Wherever a method is named below, the value is a machine-learned estimate of what it would give, not a calculation or measurement. Some random noise has been added.

For the lanthanum (111)/B-ended aluminium diboride-structured zirconium diboride (0001) interface with P at an areal density of 6.4 nm^-2 (remark: this method has passed no lab check, and failed one on pairs that react), estimated r2SCAN+rVV10 gives the relaxed work of separation as about 2.9 J m⁻².
This section concerns the gold (111)/Pd-ended delafossite-structured PdCoO2 (0001) interface after the addition of Si at a coverage of 0.57 ML (remark: this method has passed no lab check, and failed one on pairs that react), whose film-substrate work of separation (including relaxation, with the impurity remaining on the surface where it is more stable) in estimated r2SCAN+rVV10 is 2.7 J m⁻².
The estimated r2SCAN+rVV10 data give the separation energy per unit area (after relaxation, impurity kept on the side that minimizes the energy) for iridium (001) on bixbyite-structured yttrium oxide (110) with 8.8e14 atoms/cm² of H between them (remark: this method failed a lab check: a work of adhesion's change between two substrates) as 1.38 J m⁻².
We consider antimony (0001) on bixbyite-structured scandium oxide (110) with Si at 5.1 atoms per nm² where the two meet (remark: this method failed a lab check: a work of adhesion's change between two substrates), for which the estimated r2SCAN+rVV10 work of separation (relaxed, with the impurity staying on whichever surface gives the lower energy) is 0.62 J m⁻².
